{"compound": "Cd3Re(H2AsO3)8·4H2O", "space_group": "P1", "method": "ML-r2SCAN meta-GGA", "bulk modulus [GPa]": 27.8}
{"compound": "Ca2MnZn3NiO8", "space_group": "P-3m1", "method": "ML-r2SCAN+U", "bulk modulus [GPa]": 149}
{"compound": "YLa2Cu3", "space_group": "P4/mmm", "method": "ML-r2SCAN meta-GGA", "bulk modulus [GPa]": 62}
{"compound": "NdCaPO", "space_group": "P4/nmm", "method": "ML-r2SCAN+rVV10", "bulk modulus [GPa]": 71}
{"compound": "Hf4Zr4Nb", "space_group": "I4/mmm", "method": "ML-r2SCAN meta-GGA", "bulk modulus [GPa]": 99}
{"compound": "RbTb2Ag3Te5", "space_group": "P-3", "method": "ML-r2SCAN meta-GGA", "bulk modulus [GPa]": 35.6}
{"compound": "MgGa2GeS5", "space_group": "Pnma", "method": "ML-r2SCAN meta-GGA", "bulk modulus [GPa]": 31.7}
{"compound": "BaSrCa2Cu4O8", "space_group": "P42/nnm", "method": "ML-r2SCAN+U", "bulk modulus [GPa]": 120}
{"compound": "chromium(II) hydride (CrH2)", "space_group": "I4/mmm", "method": "ML-r2SCAN meta-GGA", "bulk modulus [GPa]": 95}
{"compound": "ScPd12Sn3", "space_group": "P4/mmm", "method": "ML-r2SCAN meta-GGA", "bulk modulus [GPa]": 165}
{"compound": "Ta6Co16Si7", "space_group": "Fm-3m", "method": "ML-r2SCAN meta-GGA", "bulk modulus [GPa]": 249}
{"compound": "Cs5PTe", "space_group": "P63/mmc", "method": "ML-r2SCAN+rVV10", "bulk modulus [GPa]": 12.1}
{"compound": "MnBi24Ir9Pd2", "space_group": "P-3m1", "method": "ML-r2SCAN+rVV10", "bulk modulus [GPa]": 94}
{"compound": "Zn2FeCu4Ni", "space_group": "P-3m1", "method": "ML-r2SCAN meta-GGA", "bulk modulus [GPa]": 149}
{"compound": "Zr4PdPt", "space_group": "Cmmm", "method": "ML-r2SCAN meta-GGA", "bulk modulus [GPa]": 140}
{"compound": "ScPd9In2", "space_group": "P4/mmm", "method": "ML-r2SCAN meta-GGA", "bulk modulus [GPa]": 159}